# Predictions of a model fitted to DFT for known or invented materials (not first-principles results)

crystal  space group  system  method  remark  result
Mg5Al6O14  P-1  -  ML-r²SCAN  -  enthalpy of formation -3.15 eV atom⁻¹
Ra2Zn2As2O  C2/m  -  ML-r²SCAN  -  hole effective mass mp* 0.60 m₀
AsTeO4Br  P-1  Sb on Te's site  ML-HSE  further charges may be stable  (0/−) charge transition level above the VBM 1.29 eV
VIr3/F-terminated diamond(110) metal-semiconductor junction  -  -  ML-r2SCAN with HSE06 band edges  this method failed a lab check  n-type Schottky barrier 1.17 eV
(0001)-oriented Sr2CaO3 surface  P-3m1  from the bulk band edges  ML-HSE  -  E_vac − E_VBM 4.04 eV
GaN–a-In0.7Hf0.3O1.65 interface  -  -  ML-r2SCAN with hybrid band edges  a learned potential made the glass; this method failed a lab check  conduction band offset ΔEc (positive if lower in the semiconductor) -0.80 eV
Br-doped Cu at 400 K  -  -  ML-r²SCAN  -  free energy of solute segregation to grain boundaries -1.18 eV
BAlSiPOx glass (B:Al:Si:P = 39:29:23:9)  -  -  ML-r2SCAN+rVV10  a learned potential made the glass  Young's modulus 55 GPa